ML-HSE06 gives La3ErO6 in R-3 a birefringence of 0.016.